# Estimates from a network trained on simulations for known or invented materials

Calculations on the (001) surface of Ru4 Sc1 Si1 V1 Y1 (P-4m2, #115) with ML-GGA-PBEsol yield an E<sub>surf</sub> of 1.99 J m-2.

With ML-HSE, we obtain for N<sub>S</sub> in Al1 As1 S1 Zn1 (R3m, #160) (remark: further charges may be stable) an acceptor level (0/-) above E<sub>v</sub> of 0.04 eV.

Calculations on Hf12 Ni8 Sc1 Zr3 (Pm-3m, #221) with ML-r²SCAN yield an E<sub>form</sub> of -0.24 eV atom⁻¹.

Calculations on As4 La1 Y3 (Cmmm, #65) with ML-r2SCAN+rVV10 (remark: without LO-TO splitting) yield a maximum zone-center phonon frequency (no LO-TO splitting) of 211 cm-1.

Calculations on strontium vacancy migration in Gd2 O9 Sr1 Ta2 (Cmc2<sub>1</sub>, #36) (ion charge: 2, path: the easiest) with ML-HSE06 on a learned potential's paths yield a migration barrier of 3.62 eV.

With ML-r2SCAN+rVV10 on a learned potential's paths, we obtain for iodine vacancy migration in Co4 I6 O1 (Cc, #9) (ion charge: -1, path: the easiest) a migration barrier of 0.79 eV.

With ML-HSE06 + spin-orbit coupling, we obtain for the In<sub>0.375</sub>Al<sub>0.625</sub>P<sub>0.9375</sub>Sb<sub>0.0625</sub>/In<sub>0.25</sub>Al<sub>0.75</sub>P interface, strained to GaAs (110) (remark: this method failed a lab check) a valence band offset ΔE<sub>v</sub> (positive if lower in the second layer) of 0.29 eV.

Calculations on Sn<sub>Se</sub> in Se1 Sn1 (R3m, #160) with ML-HSE (remark: further charges may be stable) yield an acceptor level (0/-) above E<sub>v</sub> of 0.10 eV.

Calculations on Al9 Sc4 Si9 Y2 (P4<sub>2</sub>/m, #84) with ML-r²SCAN yield a plasma energy ħω_p of 3.19 eV.

Calculations on β-Al0.25Ga1.75O3/β-Ga2O3 on β-AlIn0.5Ga0.5O3(001) with an ML model of a dielectric-dependent hybrid + spin-orbit coupling (remark: this method failed a lab check) yield a valence band offset ΔE<sub>v</sub> (positive if lower in the second layer) of 0.01 eV.

With ML-r2SCAN and HSE06, we obtain for Cl1 Cu2 Nb1 O4 (P2<sub>1</sub>/m, #11) a low-frequency dielectric constant of 14.0.

With ML-r2SCAN+rVV10, we obtain for a zinc metatitanate (10-14)/gold(I) bromide (001) junction (remark: this method failed a lab check) a work of separation per unit area of 0.26 J m-2.

Calculations on amorphous Ga19S81 with ML-HSE (remark: a learned potential made the glass) yield an estimated E<sub>g</sub> excluding tail states of 2.35 eV.

Calculations on the (001) surface of Pt3 Ru4 (Pnma, #62) with ML-r²SCAN yield a ΔE<sub>ads</sub>(CO) at the r²SCAN level of -1.66 eV.

Calculations on amorphous Sb25S53Se22 with ML-HSE (remark: a learned potential made the glass) yield an estimated E<sub>g</sub> excluding tail states of 1.73 eV.

With ML-r2SCAN+U+rVV10, we obtain for RbCuMnBr5 (C2/c) an estimated VBM–CBM gap of 0.04 eV.

Calculations on Co1 Fe2 S1 Se2 (Pmmn, #59) with ML-r2SCAN and r2SCAN+rVV10 yield a low-frequency dielectric constant of 11.9.

Calculations on O on Sb's site in K6Na3GaSb4 (P63/mmc) with ML-DD-RSH-CAM (remark: further charges may be stable) yield an acceptor level (0/-) above E<sub>v</sub> of 1.55 eV.

Calculations on Mg5Ir4Sn (C2/m) with ML-r²SCAN yield an E<sub>form</sub> of -0.35 eV atom⁻¹.

Calculations on the (0001) surface of Al15 Hf1 Tb4 (R-3m, #166) with ML-r²SCAN yield a work function of 3.97 eV.

Calculations on In1 La1 O8 P2 (I-4m2, #119) with ML-HSE yield a high-frequency relative permittivity of 3.09.

With ML-r2SCAN+rVV10, we obtain for amorphous B83Zr17 oxynitride with 55% N (remark: a learned potential made the glass) a modulus of elasticity in tension of 102 GPa.

With ML-r²SCAN, we obtain for Ca2Cu(AsO4)2 (C2/m) (remark: without LO-TO splitting) a maximum zone-center phonon frequency (no LO-TO splitting) of 894 cm-1.

With ML-HSE, we obtain for Zr6Sc9Cu7S28 (C2/m) an estimated VBM–CBM gap of 0.73 eV.

Calculations on Mn3Pt on amorphous HfO2 with 2 O/nm² between them with ML-r²SCAN (remark: a learned potential made the glass; this method failed a lab check) yield an effective work function of the metal on the dielectric of 4.45 eV.

Calculations on amorphous Nb72Pb28 oxide with ML-r2SCAN with HSE06's shift (remark: a learned potential made the glass; this method failed a lab check) yield an estimated Tauc band gap of 3.94 eV.

With ML-HSE, we obtain for Tl4SiS4 (P-421c) an estimated VBM–CBM gap of 2.24 eV.

With ML-r²SCAN, we obtain for a-Fe<sub>91</sub>Sn<sub>4</sub>B<sub>5</sub> (remark: a learned potential made the glass) a formation energy of 0.13 eV atom⁻¹.

With ML-DD-RSH-CAM, we obtain for Eu<sub>Mg</sub> in Al1 Cu1 Mg2 Se4 (I-42m, #121) (remark: further charges may be stable) a donor level (+/0) above E<sub>v</sub> of 1.27 eV.

Calculations on interstitial O in MgSiO3 (R-3c) (in the growth that favours it most) with ML-r2SCAN with HSE06 band edges (remark: further charges may be stable) yield a midgap formation energy of 4.54 eV.

With ML-r²SCAN, we obtain for the (100) surface of Al15 Rh21 Si14 (I2<sub>1</sub>3, #199) a work function of 4.56 eV.

Calculations on Ga3 In1 Nb12 (Pmmm, #47) with ML-r²SCAN yield an estimated VBM–CBM gap of 0.00 eV.